Output of a DFT surrogate for possibly hypothetical materials (not calculations):

SrHf(BO3)2(01-12) surface (space group R-3, #148) was studied in ML-r²SCAN, where its surface energy γ equals 0.86 J m⁻².

Within ML-r²SCAN, Zr3Co2RuAl3 intermetallic (space group P-62m, #189) is found to have a predicted energy band gap of 0.00 eV.

ZnGe2O5 (space group P21/c, #14) was studied in ML-r2SCAN+U+rVV10, where its predicted energy band gap equals 2.54 eV.

a-Sr0.52Hf0.28Zn0.2O1.28 was studied in ML-r2SCAN+rVV10 (remark: a learned potential made the glass), where its per-atom formation energy equals -3.08 eV atom⁻¹.

Li replacing Mg (Li_{Mg}) in AgMg2AlSe4 (silver magnesium aluminum selenide) (space group I-42m, #121) was studied in ML-DD-RSH-CAM (remark: further charges may be stable), where its E(-/0) - E_VBM equals 0.93 eV.

KLa2AuO5 (potassium lanthanum gold oxide) (space group P4/mbm, #127) was studied in ML-PBE0, where its predicted energy band gap equals 4.64 eV.

Within ML-HSE06 + spin-orbit coupling, MgxZn1−xO (x = 0.3125)/In0.3125Al0.4375Ga0.25N, coherently strained to (0001)-oriented GaN (remark: this method failed a lab check) is found to have a ΔEv (first layer relative to the second layer) of -0.25 eV.

Ba2SrMg2ScGa2 (space group F-43m) was studied in ML-r²SCAN, where its formation energy from the elements equals -0.19 eV atom⁻¹.

Ni2SnSiP4 (space group I-4) was studied in ML-r2SCAN+rVV10, where its shear modulus equals 49.0 GPa.

Fe2CN (space group P-42m) was studied in ML-LDA, where its predicted energy band gap equals 0.00 eV.

The (21-30) surface of MnIrSi (space group P-62m) was studied in ML-r2SCAN+rVV10, where its work function equals 4.51 eV.

Within ML-r²SCAN, a-Al2O3 with a Pd3Ni metal gate, with 4.5 O/nm² at the interface (remark: a learned potential made the glass; this method failed a lab check) is found to have a gate electrode EWF of 5.97 eV.